# ML estimates

(111)-oriented nickel metaphosphate surface (space group C2/m) by ML-DFT (r2SCAN) -> mean in-plane tensile surface stress 0.06 N/m
(10-10)-oriented Cd3Ho surface (space group P63/mmc) by ML-DFT (r2SCAN) -> mean in-plane tensile surface stress 0.98 N/m
KGaF6 (space group R-3), (01-12) surface by ML-DFT (r2SCAN) -> mean in-plane tensile surface stress 0.18 N/m
(010)-oriented NbAl4O8 surface (space group C2/m) by ML-DFT (r2SCAN) -> mean in-plane tensile surface stress 0.90 N/m
GeVO4 (space group C2/m), (110) surface by ML-r2SCAN+U -> mean in-plane tensile surface stress 2.58 N/m
(001)-oriented BiRb2O2Br4 surface (space group P1) by ML-r2SCAN+rVV10 -> mean in-plane tensile surface stress 0.02 N/m
ZnSbO3 (space group P-1), (120) surface by ML-DFT (r2SCAN) -> mean in-plane tensile surface stress 0.51 N/m
(100)-oriented Co4S3 surface (space group Pnnm) by ML-r2SCAN+rVV10 -> mean in-plane tensile surface stress -0.66 N/m